Machine-learning estimates, not calculations

* hexagonal GaN, (P_Ga + H_i) complex: surrogate hybrid DFT (HSE06) (remark: shallow levels aren't counted) E(3+/+) - E_VBM 1.57 eV
* θ-Al2O3, (Br_O + Te_O) complex: ML-estimated hybrid DFT (HSE06) (remark: shallow levels aren't counted) E_CBM - E(2+/+) 5.08 eV
* baddeleyite-type HfO2, (Mo_Hf + Cu_i) complex: estimated hybrid DFT (HSE06) pairing energy (energy released on pairing) for neutral defects 1.21 eV
* β-Ga2O3 (C2/m), (Fe_Ga + Cr_i) complex: surrogate hybrid DFT (HSE06) (remark: shallow levels aren't counted) E(3+/2+) - E_VBM 1.36 eV
* InGaZnO4 (P2/m), (Lu_Ga + V_In) complex, compositionally ordered alloy: estimated hybrid DFT (HSE06) pairing energy (energy released on pairing) for EF at the CBM 0.24 eV
* HfZrO4 (Pc), B on Hf's site next to Y on Hf's site, an ordered alloy: estimated hybrid DFT (HSE06) pairing energy (energy released on pairing) for (B_Hf–Y_Hf)^0 from B_Hf^+ + Y_Hf^- 1.2 eV
* h-BN (P6_3/mmc), (Hf_B + W_B) complex: ML-estimated hybrid DFT (HSE06) (remark: shallow levels aren't counted) E(2+/+) - E_VBM 2.65 eV
* hexagonal La2O3 (P-3m1), Ga on O's site next to Sc on La's site: ML-hybrid DFT (HSE06) (remark: shallow levels aren't counted) E(2−/3−) - E_VBM 4.71 eV
* cubic BAs, (Cd_B + K_B) complex: ML-predicted hybrid DFT (HSE06) pairing energy (energy released on pairing) for (Cd_B–K_B)^3- from Cd_B^- + K_B^2- -0.72 eV
* m-ZrO2, (Zn_Zr + Cu_i) complex: ML-predicted hybrid DFT (HSE06) (remark: shallow levels aren't counted) E(3+/2+) - E_VBM 0.3 eV
* B4 ZnO, (Cu_Zn + P_O) complex: surrogate hybrid DFT (HSE06) (remark: shallow levels aren't counted) E(+/0) - E_VBM 1.04 eV
* diamond cubic Si, (Al_Si + Sc_Si) complex: ML-estimated hybrid DFT (HSE06) pairing energy (energy released on pairing) for neutral defects 1.22 eV
* sphalerite-type CdTe, (F_Te + Cl_i) complex: surrogate hybrid DFT (HSE06) pairing energy (energy released on pairing) for (F_Te–Cl_i)^2+ from F_Te^+ + Cl_i^+ 0.28 eV
* rhombohedral LaAlO3 (R-3c), (Ca_La + Hf_Al) complex: ML-hybrid DFT (HSE06) pairing energy (energy released on pairing) for (Ca_La–Hf_Al)^0 from Ca_La^- + Hf_Al^+ 0.27 eV
* bixbyite In2O3, (Hf_In + K_In) complex: estimated hybrid DFT (HSE06) (remark: shallow levels aren't counted) E(2+/+) - E_VBM 0.12 eV
* tetragonal rutile SnO2, (Be_Sn + Zn_Sn) complex: ML-hybrid DFT (HSE06) pairing energy (energy released on pairing) for EF at midgap 0.87 eV